rhombohedral LiNdSe2 in R-3m, #166, Cl-for-Se substitution by an ML model of the study of a defect (r2SCAN+rVV10, against HSE06's band edges, with one trapped carrier's self-interaction removed) (remark: further charges may be stable) -> defect's formation energy in mid-gap, under the growth that favours it -0.46 eV